A fitted model's guesses for materials that may not exist (not first-principles results):

Calculations on Ba2TaAsPt2O11 [No. 2] with ML-r2SCAN yield an average linear thermal expansion coefficient at 300 K of 5.7 ppm/K.
With ML-r²SCAN+rVV10 with HSE06 band edges, we obtain for the Pb(001)/MgWO4(−111) (wolframite type) interface an n-type SBH of 0.42 eV.